Estimates, from a fitted model

# ML-estimated elastic constant C12 [GPa]; ML-estimated average atomic volume [Å³ per atom]
Fe0.52Mn0.48, 95, 12.00
Sn(WO4)2 (P213), 63, 17.21
SiS (Fm-3m), 28.4, 17.85
ClFPt, 39.6, 18.27
F6Rb2Sn, 16.9, 16.94
SiW3, 173, 14.74
Al2CeEu2, 21.3, 29.9
Fe4Si17Pt (R3m), 87, 13.80
KI0.95Cl0.05, 4.78, 43.4
B2Co5Si, 154, 9.42
Gd0.8Zr0.2, 28.0, 30.8
TiS1.95Se0.05, 31.9, 19.30
Mg0.95Mn0.05F2 (P42/mnm, No. 136), 87, 10.99
I9K3Sb2, 9.2, 43.7
Ni0.9Co0.1, 131, 10.92
Mn3.3Ge0.3Si0.7 (P63/mmc, No. 194), 77, 12.52
Ca3MgO9P2, 64, 12.04
Ge3Ru5, 179, 14.00
Nb0.7V0.3, 126, 16.89
CMg2, 12.1, 13.51
CaGe2MgO6, 72, 11.73
La2MnO4, 106, 14.50
Br11Cs5Tb2, 8.0, 41.4